formula; symmetry; case; functional; remark; result
lead(111) coating on vanadium monoboride (111) (CrB type); -; -; ML-r²SCAN+rVV10; -; film–substrate separation 2.21 Å
Ti12VNiO28; P21; -; ML-r²SCAN+U; -; electron DOS effective mass 8.0 mₑ
Hf6ZrFe2; Immm; -; ML-r2SCAN meta-GGA; -; Drude plasma energy (maximum over directions) 2.33 eV
Ca3O9Sc4; #38; at a temperature of 300 K; ML-r2SCAN meta-GGA; -; median mean free path of heat-carrying phonons 11.6 nm
BiTaO4; I41/a; -; ML-r2SCAN meta-GGA; -; hole-polaron binding energy E_b 190 meV
C16H18N4K2O12V2; #2; -; ML-r²SCAN+rVV10; -; magnetic moment per atom 0.001 μB/atom
amorphous Y-W alloy (45 at.% W, balance Y); -; -; ML-r2SCAN meta-GGA; a learned potential made the glass; average number of nearest neighbors per atom 12.3
trimagnesium phosphate (Mg3(PO4)2); #2; -; ML-HSE06 hybrid DFT; -; predicted smallest direct gap 7.11 eV
Ba4Tl4CuH3Se12; Cmcm; -; ML-r2SCAN meta-GGA; -; linear pressure coefficient of E_g -38 meV/GPa
Ca3Hg3MgNiO8; #12; -; an ML model of an independent-particle absorption spectrum (r²SCAN, shifted to HSE06's gap); -; birefringence at 589 nm 0.219
LaNiRu; #74; -; ML-r2SCAN meta-GGA; -; C33 173 GPa
As4Ir3Sc2Si; #187; -; ML-r2SCAN meta-GGA; -; spectral reflectance R(λ) at 633 nm 45.4 %
AlScZn; #129; -; ML-r2SCAN meta-GGA; probably metallic, and in good metals electrons carry most of the heat; theoretical minimum κ_L 1.06 W/m·K
LaOS(110) (Cmce)/magnesium selenide (100) (Fm-3m) interface; -; -; ML-r²SCAN+rVV10 with HSE06 band edges; -; barrier height for electrons going from the substrate to the film 0.59 eV
aluminum(100) (Fm-3m)/Pd7Se2(001) (P21/c); -; -; ML-r²SCAN+rVV10; -; work function of the film minus that of the substrate -0.58 eV
O4PuSr2; #32; at a temperature of 300 K; ML-r2SCAN meta-GGA; -; median velocity of the phonons responsible for heat conduction 2.44 km s⁻¹